rhombohedral GaKSSe (space group R3m) was studied in ML-r2SCAN+rVV10, where its mean electron mass equals 0.263 electron masses.

Within ML-r2SCAN, orthorhombic CdK₂O₇P₂ (space group Pnma) is found to have a mean electron mass of 0.56 electron masses.

orthorhombic Cu₂MgSiTe₄ (space group Pmn2₁) was studied in ML-r2SCAN+rVV10, where its mean electron mass equals 0.51 electron masses.

rhombohedral Bi₂MgO₆W (space group R3) was studied in ML-r2SCAN+U, where its mean electron mass equals 1.33 electron masses.

YBi5O9 (space group Cm) was studied in ML-r2SCAN, where its mean electron mass equals 0.63 electron masses.

Within ML-r2SCAN+rVV10, ScIr7Au8Br32 (space group C2/c) is found to have a mean electron mass of 2.9 electron masses.

Ag2SnTe2S (space group Cmc21) was studied in ML-r2SCAN+rVV10, where its mean electron mass equals 0.087 electron masses.

rhombohedral Ca₃O₆Te (space group R3̄) was studied in ML-r2SCAN, where its mean electron mass equals 0.57 electron masses.

monoclinic CuF₈Ta (space group C2/m) was studied in ML-r2SCAN+rVV10, where its mean electron mass equals 7.2 electron masses.

Within ML-r2SCAN, monoclinic Ag₂H₆LiN₂Na (space group C2/c) is found to have a mean electron mass of 0.43 electron masses.

K2BiAu (space group Cmcm) was studied in ML-r2SCAN+rVV10, where its mean electron mass equals 0.29 electron masses.

Li6MnSi3Te8S2 (space group P-1) was studied in ML-r2SCAN, where its mean electron mass equals 1.91 electron masses.

hexagonal Br₆O₄Pr₃Ta (space group P6₃/m) was studied in ML-r2SCAN+rVV10, where its mean electron mass equals 3.3 electron masses.

Within ML-r2SCAN+rVV10, monoclinic H₇NO₃SeSi₈ (space group P2₁/m) is found to have a mean electron mass of 1.34 electron masses.

Within ML-r2SCAN, cubic F₆Fr₂InK (space group Fm3̄m) is found to have a mean electron mass of 0.47 electron masses.

Within ML-r2SCAN+rVV10, C16H14F6N4O6S2Se2 (space group P-1) is found to have a mean electron mass of 7.2 electron masses.

tetragonal BrClF₂Ra₂ (space group P4mm) was studied in ML-r2SCAN+rVV10, where its mean electron mass equals 0.44 electron masses.

triclinic C₁₁H₈AgN₅O₃ (space group P1̄) was studied in ML-r2SCAN+rVV10, where its mean electron mass equals 5.7 electron masses.

Within ML-r2SCAN+rVV10, rhombohedral Cl₃IrTe₆ (space group R3̄c) is found to have a mean electron mass of 0.58 electron masses.

Within ML-r2SCAN+rVV10, cubic AmBr₆K₂Li (space group Fm3̄m) is found to have a mean electron mass of 5.7 electron masses.

Within ML-r2SCAN+U, monoclinic VO₂·H₂O (space group C2/c) is found to have a mean electron mass of 2.53 electron masses.

Na2Ti2Ge2O9 (space group Pbcn) was studied in ML-r2SCAN, where its mean electron mass equals 5.5 electron masses.

Within ML-r2SCAN, orthorhombic AgGaLa₂S₅ (space group Cmc2₁) is found to have a mean electron mass of 0.67 electron masses.

Within ML-r2SCAN+U, monoclinic CrO₆Rh₃ (space group P2₁/c) is found to have a mean electron mass of 1.90 electron masses.

Within ML-r2SCAN+rVV10, Mn2Al3SnCl5F10 (space group P-1) is found to have a mean electron mass of 4.4 electron masses.

rhombohedral As₃KO₁₂Ti₂ (space group R3̄c) was studied in ML-r2SCAN, where its mean electron mass equals 8.6 electron masses.

monoclinic LiCaO₂(SeO₄)·3H₂O (space group P2₁) was studied in ML-r2SCAN, where its mean electron mass equals 2.29 electron masses.

Within ML-r2SCAN, monoclinic Ag₂As₂O₇Pd (space group C2/c) is found to have a mean electron mass of 1.36 electron masses.

Within ML-r2SCAN, tetragonal Ba₂BiO₆Ta (space group P4mm) is found to have a mean electron mass of 0.54 electron masses.

triclinic C₁₀H₆F₃LiP₆ (space group P1) was studied in ML-r2SCAN+rVV10, where its mean electron mass equals 3.1 electron masses.

rhombohedral Ba₃O₉Y₄ (space group R32) was studied in ML-r2SCAN, where its mean electron mass equals 0.93 electron masses.

CsCr(SeO4)2 (space group P-3) was studied in ML-r2SCAN, where its mean electron mass equals 7.3 electron masses.